amorphous Ba37Zn32Fe24P7 oxide by ML-r²SCAN with HSE06's shift (remark: a learned potential made the glass; this method failed a lab check) → n at 633 nm 1.899
non-crystalline 45.7Ga2O3-42.5ZnO-11.8In2O3 (mol%) by ML-r²SCAN with HSE06's shift (remark: a learned potential made the glass; this method failed a lab check) → n at 633 nm 1.955
non-crystalline 84BaO-16MgO (mol%) by ML-r²SCAN with HSE06's shift (remark: a learned potential made the glass; this method failed a lab check) → n at 633 nm 1.988
amorphous B54Si18S16Ti12 oxide by ML-r²SCAN with HSE06's shift (remark: a learned potential made the glass; this method failed a lab check) → n at 633 nm 1.606